Estimated by a model fitted to DFT

According to surrogate HSE, a complex of Sb on the Al site and interstitial vanadium in w-aluminum nitride (remark: shallow levels aren't counted) has a transition level above valence band (-1/-2) of 5.53 eV.